Estimates, from a fitted model

Columns: ML-estimated band gap [electronvolts]; ML-estimated Debye temperature [K]; ML-estimated static dielectric constant; ML-estimated thermal conductivity λ [W m⁻¹ K⁻¹]
YTe₄GaZn 0.89 193 14.1 1.1
ScClO 5.73 358 9.4 8
Y₁.₈₄Gd₀.₁₆C₂O₇ 6.33 488 9.7 2.9
Mo₀.₁₆W₀.₈₄Se₀.₅₆S₁.₄₄ 1.90 267 11.9 37
K₃Y₀.₄Bi₀.₆S₃ 2.16 210 10.3 0.71
RbSbSe₁.₉S₀.₁ 1.55 144 16.7 0.62
Cl₆H₄NP 4.60 186 4.54 1.0
ON₀.₉₅As₀.₀₅ 3.82 213 4.16 2.2
Sb₀.₁As₁.₉ 0.76 263 32.3 3.6
YSi₃Sb₅ 0.53 239 19.9 7.6
Li₀.₁₂Mg₁.₈₈Pb 0.10 242 26.1 2.4
Ca₂TiO₃F₂ 3.50 471 20.7 3.0
KN2.7O0.3 4.71 281 5.7 1.4
CuGaSTe 1.81 273 11.2 3.3
Cs₀.₉Rb₀.₁CeS₂ 2.60 212 11.3 1.2
AgIrS₂ 1.20 203 13.1 4.0
Rb₂PdAs₂ 1.05 159 11.1 0.9
Cs₄CdSe₃ 2.84 113 7.8 0.60
Na₃PSe₀.₃S₂.₇O 3.39 282 8.3 0.8
Eu3Ga6Si3Ir2S21 2.29 270 10.6 1.2
Tb₃BiI₁₂ 2.19 115 8.2 0.41
I4/mcm CsPb₂Cl₀.₈Br₄.₂ 3.76 114 23.7 0.29
ZnSe0.98O0.02 2.57 274 9.1 9
Li₀.₃₃As₁.₆₇ZnSnS₄ 1.98 250 13.2 1.2